Crystal; Functional; Remark; Effective work function [eV]
Ir3La/a-HfSiO4; ML-DFT-r2SCAN; "a learned potential made the glass; this method failed a lab check"; 3.93